Machine-learning estimates, not calculations

Zr<sub>3</sub>GeO<sub>8</sub> (001) (I-42m)/NaYS<sub>2</sub> (10-14) (R-3m) interface / estimated r2SCAN+rVV10 / ideal work of separation (W<sub>sep</sub>) 0.9 J/m²
ScNi<sub>2</sub> (110) (Fd-3m)/Cu (111) (Fm-3m) interface / estimated r2SCAN+rVV10 / ideal work of separation (W<sub>sep</sub>) 3.8 J/m²
Sb (0001) (R-3m)/BaMoO<sub>3</sub> (111) (Pm-3m) interface / estimated r2SCAN+rVV10 / ideal work of separation (W<sub>sep</sub>) 1.4 J/m²
B (01-12) (R-3m)/RbAlF<sub>4</sub> (001) (P4/mbm) interface / estimated r2SCAN+rVV10 / ideal work of separation (W<sub>sep</sub>) 0.3 J/m²
Ta<sub>2</sub>N (0001) (P-31m)/YAg (111) (Pm-3m) interface / estimated r2SCAN+rVV10 / ideal work of separation (W<sub>sep</sub>) 3.3 J/m²
PtAl (100) (P2<sub>1</sub>3)/Nb<sub>3</sub>Te<sub>4</sub> (10-10) (P6<sub>3</sub>/m) interface / estimated r2SCAN+rVV10 / ideal work of separation (W<sub>sep</sub>) 1.5 J/m²
HfIr<sub>3</sub> (100) (Pm-3m)/RuB<sub>2</sub> (001) (Pmmn) interface / estimated r2SCAN+rVV10 / ideal work of separation (W<sub>sep</sub>) 4.9 J/m²
TiW (100) (Fd-3m) [bcc (100)]/NaRhO<sub>2</sub> (10-14) (R-3m) interface / estimated r2SCAN+rVV10 (remark: this method failed a lab check: work of separation) / ideal work of separation (W<sub>sep</sub>) 4.4 J/m²
NbRh<sub>3</sub> (100) (Pm-3m)/Zr<sub>2</sub>InN (0001) (P6<sub>3</sub>/mmc) interface / estimated r2SCAN+rVV10 / ideal work of separation (W<sub>sep</sub>) 5.6 J/m²
ThP (100) (Fm-3m)/MnAs (10-10) (P6<sub>3</sub>/mmc) interface / estimated r2SCAN+rVV10 / ideal work of separation (W<sub>sep</sub>) 1.3 J/m²
MoO<sub>2</sub> (101) (P4<sub>2</sub>/mnm)/TaN (11-20) (P-6m2) interface / estimated r2SCAN+rVV10 / ideal work of separation (W<sub>sep</sub>) 3.7 J/m²
TiRu (111) (Pm-3m)/Fe<sub>4</sub>N (110) (Pm-3m) interface / estimated r2SCAN+rVV10 / ideal work of separation (W<sub>sep</sub>) 4.6 J/m²
P6/mmm NbB2(10-11) on Fd-3m LaNi2(111) / estimated r2SCAN+rVV10 / ideal work of separation (W<sub>sep</sub>) 2.9 J/m²
Fdd2 Y3Ge5(001) on Fm-3m RbF(100) / estimated r2SCAN+rVV10 (remark: this method failed a lab check: work of separation) / ideal work of separation (W<sub>sep</sub>) 0.3 J/m²
Co (0001) (P6<sub>3</sub>/mmc)/AgAlTe<sub>2</sub> (110) (I-42d) interface / estimated r2SCAN+rVV10 (remark: this method failed a lab check: work of separation) / ideal work of separation (W<sub>sep</sub>) 1.5 J/m²
Be (0001) on top of VC (110) / estimated r2SCAN+rVV10 (remark: this method has passed no lab check, and failed one on pairs that react) / separation work 4.2 J/m²
TiSb<sub>2</sub> (101) (I4/mcm)/BaAl<sub>2</sub>Te<sub>4</sub> (100) (P4/nbm) interface / estimated r2SCAN+rVV10 (remark: this method failed a lab check: work of separation) / ideal work of separation (W<sub>sep</sub>) 0.6 J/m²
ScSi (111) (Cmcm)/Pt (110) (Fm-3m) interface / estimated r2SCAN+rVV10 / ideal work of separation (W<sub>sep</sub>) 4.8 J/m²
HfTe<sub>2</sub> (0001) (P-3m1)/SrF<sub>2</sub> (110) (Fm-3m) interface / estimated r2SCAN+rVV10 (remark: this method failed a lab check: work of separation) / ideal work of separation (W<sub>sep</sub>) 0.2 J/m²
Pm-3m TmAu(110) on P63/mmc NiAs(10-10) / estimated r2SCAN+rVV10 / ideal work of separation (W<sub>sep</sub>) 2.6 J/m²
Rh (001) on top of Y<sub>2</sub>Si<sub>2</sub>O<sub>7</sub> (110) / estimated r2SCAN+rVV10 (remark: this method failed a lab check: a work of adhesion's change between two substrates) / separation work 1.3 J/m²
WC (10-11) (P-6m2)/HfSi<sub>2</sub> (021) (Cmcm) interface / estimated r2SCAN+rVV10 / ideal work of separation (W<sub>sep</sub>) 3.4 J/m²
LaSeF (0001) (P6<sub>3</sub>/mmc)/InP (111)B (F-43m) interface / estimated r2SCAN+rVV10 / ideal work of separation (W<sub>sep</sub>) 1.3 J/m²
Ru<sub>7</sub>B<sub>3</sub> (10-10) (P6<sub>3</sub>mc)/RhF<sub>3</sub> (10-14) (R-3c) interface / estimated r2SCAN+rVV10 (remark: this method failed a lab check: work of separation) / ideal work of separation (W<sub>sep</sub>) 3.4 J/m²
Ti<sub>5</sub>Se<sub>4</sub> (100) (I4/m)/Si<sub>2</sub>N<sub>2</sub>O (110) (Cmc2<sub>1</sub>) interface / estimated r2SCAN+rVV10 (remark: this method failed a lab check: work of separation) / ideal work of separation (W<sub>sep</sub>) 0.9 J/m²
Ir<sub>2</sub>P (110) (Fm-3m)/Co<sub>2</sub>Si (100) (Pnma) interface / estimated r2SCAN+rVV10 / ideal work of separation (W<sub>sep</sub>) 4.1 J/m²
HfB<sub>2</sub> (0001) (P6/mmm)/Rb<sub>2</sub>PtS<sub>2</sub> (011) (Immm) interface / estimated r2SCAN+rVV10 (remark: this method failed a lab check: work of separation) / ideal work of separation (W<sub>sep</sub>) 1.5 J/m²
CoSi<sub>2</sub> (110) (Fm-3m)/Sr<sub>3</sub>BiN (110) (Pm-3m) interface / estimated r2SCAN+rVV10 (remark: this method failed a lab check: work of separation) / ideal work of separation (W<sub>sep</sub>) 1.4 J/m²
Ba(110) on CaO(001) (rock salt structure) / estimated r2SCAN+rVV10 (remark: this method failed a lab check: a work of adhesion's change between two substrates) / separation work 0.4 J/m²
Ba<sub>2</sub>ZrS<sub>4</sub> (001) (I4/mmm)/NdPdBi (110) (F-43m) interface / estimated r2SCAN+rVV10 / ideal work of separation (W<sub>sep</sub>) 0.8 J/m²
PtTe (0001) (R-3m)/AuZn (110) (Pm-3m) interface / estimated r2SCAN+rVV10 / ideal work of separation (W<sub>sep</sub>) 1 J/m²
HfGe<sub>2</sub> (010) (Cmcm)/SiTe<sub>2</sub> (0001) (P-3m1) interface / estimated r2SCAN+rVV10 / ideal work of separation (W<sub>sep</sub>) 1.8 J/m²